crystal & space group & functional & estimated E$_{g}$^SOC [eV] \\
\hline
Na$_{4}$YLa$_{3}$Po$_{8}$ & R$\bar{3}$m, #166 & ML-DFT-r2SCAN & 0.90 \\
Rb$_{2}$TaSeCl$_{5}$ & P$\bar{4}$m2, #115 & ML-r2SCAN+rVV10 & 1.99 \\